Estimates, from a fitted model

ML-estimated band gap E_g [eV]:
NaLaS2O6 (space group P21/c) 6.1
Se2TlY 1.5
In1.3Bi0.7O3 2.5
Tl2PtI6 (space group P4/mnc) 1.3
CaFe2Sb2 0.11
ordered Cs2.25K0.75Sb 1.2
ScCrBi2O6 1.9
NaAs(PS3)2 2.5
Ag2GeTeS2 1.3
Cu3Sb6S10I 1.3
Li2Nd0.06Ce0.94P2 0.9
K0.2Na0.8InSnS4 2.4
Be0.6Zn0.4Se 3.9
Zn12Br3N7 2.3
Fe3MnO16P8 (space group Fd-3m) 2.9
K2Zn2Te3 2.5
LiDyS2 3.4
Sb3TaS7 1.4
BaGa1.2In0.8SiTe6 (space group P1) 1.4
SrSb3P 0.56
Gd2MnCdO6 2.2
SbSe2 1.2
Cs3TmSb2 1.2
Cs3AlAsP (space group P21/c) 1.4